Estimated by a model fitted to DFT

Calculations on Si on Sc's site next to interstitial Cu in cubic Sc2O3 (Ia-3) with ML-hybrid DFT (HSE06) (remark: shallow levels aren't counted) yield an E<sub>c</sub> − ε(0/2-) of 0.39 eV.
Calculations on Mo migration by the interstitial mechanism in GaP (F-43m) (zinc-blende, charge +1) with surrogate hybrid DFT (HSE06) yield a migration barrier of 1.21 eV.
Calculations on a Re atom occupying an Al lattice site adjacent to a Cl atom occupying an O lattice site in alpha-aluminum(III) oxide (R-3c) with ML-estimated hybrid DFT (HSE06) yield a binding energy (E<sub>F</sub> at the VBM, > 0 is attractive) of -1.59 eV.
Calculations on S on O's site next to a vacancy of La in rhombohedral LaAlO3 (R-3c) with ML-hybrid DFT (HSE06) yield a binding energy (neutral pair from neutral constituents, > 0 is attractive) of 4.97 eV.
With ML-predicted hybrid DFT (HSE06), we obtain for the Fe interstitial adjacent to a Sc atom occupying a C lattice site in 4H-carborundum (remark: shallow levels aren't counted) an ε(3+/2+) − E<sub>v</sub> of 0.14 eV.
With estimated DFT (r2SCAN), we obtain for interstitial As diffusion in tin(IV) oxide (P4<sub>2</sub>/mnm) (rutile, singly negative) a migration barrier of 0.94 eV.
Calculations on the Fe interstitial adjacent to a Si atom occupying a Ga lattice site in zinc-blende gallium(III) antimonide (F-43m) with estimated hybrid DFT (HSE06) yield a binding energy (E<sub>F</sub> at the VBM, > 0 is attractive) of -0.2 eV.
With ML-hybrid DFT (HSE06), we obtain for a Sc atom occupying a Hf lattice site adjacent to a Re atom occupying a Hf lattice site in monoclinic hafnium(IV) oxide (P2<sub>1</sub>/c) a binding energy ((Re<sub>Hf</sub>–Sc<sub>Hf</sub>)<sup>1+</sup> formed from Re<sub>Hf</sub><sup>2+</sup> + Sc<sub>Hf</sub><sup>1-</sup>, > 0 is attractive) of 0.53 eV.
Calculations on the Cl interstitial adjacent to a La atom occupying a Ga lattice site in wurtzite gallium mononitride (P6<sub>3</sub>mc) with estimated hybrid DFT (HSE06) yield a binding energy ((La<sub>Ga</sub>–Cl<sub>i</sub>)<sup>0</sup> formed from La<sub>Ga</sub><sup>0</sup> + Cl<sub>i</sub><sup>0</sup>, > 0 is attractive) of 0.49 eV.
Calculations on interstitial Mo diffusion in zinc monosulfide (F-43m) (zinc-blende, net charge 0) with ML-predicted hybrid DFT (HSE06) yield a migration barrier of 1.09 eV.
With ML-estimated hybrid DFT (HSE06), we obtain for a Zr self-interstitial adjacent to a Mn atom occupying a Zr lattice site in monoclinic zirconium(IV) oxide (remark: shallow levels aren't counted) an ε(3+/2+) − E<sub>v</sub> of 1.76 eV.
Calculations on the vanadium interstitial adjacent to a substitutional Al dopant in diamond cubic elemental silicon with surrogate hybrid DFT (HSE06) yield a binding energy ((Al<sub>Si</sub>–vanadium<sub>i</sub>)<sup>2+</sup> formed from Al<sub>Si</sub><sup>1-</sup> + vanadium<sub>i</sub><sup>2+</sup> + h⁺, > 0 is attractive) of 1.19 eV.
With surrogate hybrid DFT (HSE06), we obtain for a Si atom occupying a La lattice site adjacent to a Na atom occupying a La lattice site in hexagonal lanthanum sesquioxide (P-3m1) a binding energy ((Na<sub>La</sub>–Si<sub>La</sub>)<sup>1+</sup> formed from Na<sub>La</sub><sup>0</sup> + Si<sub>La</sub><sup>1+</sup>, > 0 is attractive) of 0.62 eV.
With surrogate hybrid DFT (HSE06), we obtain for the N interstitial adjacent to a Pt atom occupying a Ge lattice site in zinc-blende SiGe (an ordered alloy) a binding energy (neutral pair from neutral constituents, > 0 is attractive) of 1.01 eV.
Calculations on a Sn atom occupying a W lattice site adjacent to a Br atom occupying a Se lattice site in 2H-tungsten(IV) selenide with surrogate hybrid DFT (HSE06) yield a binding energy (neutral pair from neutral constituents, > 0 is attractive) of 1.71 eV.
With ML-estimated hybrid DFT (HSE06), we obtain for a Ga monovacancy adjacent to a Mo atom occupying a Ga lattice site in beta-gallium sesquioxide (remark: shallow levels aren't counted) an ε(0/1-) − E<sub>v</sub> of 2.72 eV.